Q: What does ML-r2SCAN give for Mg₂NiGePt(001) (space group P4/nmm)?
A: The E_vac − E_F is 3.6 eV.

Task: estimate the ML-r2SCAN result for CsCl-type BeTi(111).
Answer: E_vac − E_F 3.9 eV

Q: What does ML-r2SCAN give for PbHgYb(101̄3) (space group P6₃/mmc)?
A: The E_vac − E_F is 3.7 eV.

Task: estimate the ML-r²SCAN+rVV10 result for SnSi₂(103) (space group I4/mmm).
Answer: E_vac − E_F 4.6 eV

Task: estimate the ML-PBEsol result for LaBaGe₃(170) (space group Cmcm).
Answer: E_vac − E_F 3.1 eV

Q: What does ML-r2SCAN give for Zr₃DyN₂(011) (space group Pmma)?
A: The E_vac − E_F is 3.2 eV.

Task: estimate the ML-r2SCAN result for NbTi₄Ge₂C(110) (space group Fm3̄m).
Answer: E_vac − E_F 3.6 eV

Q: What does ML-LDA give for ZnPtTi₆(100) (space group Pm3̄)?
A: The E_vac − E_F is 4.0 eV.

Task: estimate the ML-r2SCAN result for Co₄MgY(110) (space group F4̄3m).
Answer: E_vac − E_F 3.7 eV

Q: What does ML-r2SCAN give for AlPt₂MgSr(112) (space group I4̄m2)?
A: The E_vac − E_F is 3.5 eV.

Q: What does ML-r2SCAN give for PtNi₄C₃(110) (space group Cmme)?
A: The E_vac − E_F is 5.0 eV.

Q: What does ML-PBEsol give for Ga₃Sc₂Si₂(112) (space group C2/m)?
A: The E_vac − E_F is 4.2 eV.

Task: estimate the ML-r²SCAN+rVV10 result for Bi₂Pb(110) (space group Cmcm).
Answer: E_vac − E_F 4.0 eV

Q: What does ML-r2SCAN give for the (0001) surface of V2CIn (space group P63/mmc)?
A: The E_vac − E_F is 4.4 eV.

Task: estimate the ML-r2SCAN result for SnNb₁₂Ge₅C₆(0001) (space group P6̄2m).
Answer: E_vac − E_F 5.0 eV

Q: What does ML-r2SCAN give for the (010) surface of Ba2CaPd (space group Pnna)?
A: The E_vac − E_F is 2.3 eV.